Estimated by a model fitted to DFT

We ran ML-estimated r2SCAN+rVV10 on CdZnTe2(100) [zincblende (110)] on a KI(110) substrate and found that its work of separation is 0.21 J/m².